amorphous Ba40Si31B29 oxynitride with 24% N by ML-r2SCAN with HSE06's shift (remark: a learned potential made the glass; this method failed a lab check) → estimated Tauc gap energy ET 4.71 eV
KBaBiSeO₆ (#70) by ML-r2SCAN meta-GGA → formation energy -1.63 eV per atom